Ge$_{10}$Ga$_{7}$Te$_{83}$ glass was studied in ML-r2SCAN+D3 (remark: a learned potential made the glass), where its formation energy equals 0.03 eV/atom. 36Al$_{2}$O$_{3}$-52.9SiO$_{2}$-11La$_{2}$O$_{3}$ glass (mol%) was studied in ML-r²SCAN (remark: a learned potential made the glass), where its formation energy equals -3.15 eV/atom. Within ML-r²SCAN, 59.2SiO$_{2}$-23.9Al$_{2}$O$_{3}$-16.9La$_{2}$O$_{3}$ glass (mol%) (remark: a learned potential made the glass) is found to have a formation energy of -3.21 eV/atom. 65.5MgO-17Y$_{2}$O$_{3}$-17.5SiO$_{2}$ glass (mol%) was studied in ML-r²SCAN (remark: a learned potential made the glass), where its formation energy equals -3.15 eV/atom.